Estimates, from a fitted model

Columns: ML-estimated lattice constant a [Å]; ML-estimated highest zone-center phonon frequency [cm⁻¹]; ML-estimated atomic volume [Å³ per atom]; ML-estimated formation enthalpy [eV/atom]
Sb0.4Ag0.6 (P63/mmc), 6.283 160 22 0.00
Cu$_{3.46}$In$_{0.54}$ (P6$_3$/mmc, No. 194), 5.296 250 13.0 -0.03
LiGa$_{1.9}$In$_{0.1}$Ru (Fm-3m, No. 225), 6.43 410 14.0 -0.41
Ca$_3$Si$_4$Pd$_{29}$O$_{10}$ (P4/nmm, No. 129), 7.44 600 13.8 -0.96
Ru$_4$YSi$_2$ (P4$_2$/mnm, No. 136), 7.47 410 15.2 -0.62
Cu$_2$LiB (Fm-3m, No. 225), 5.729 720 10.6 -0.04
RhLa (P6$_3$/mmc, No. 194), 4.097 150 23 -0.72
Y$_2$S$_2$O$_7$ (Fd-3m, No. 227), 8.81 1100 13.0 -2.64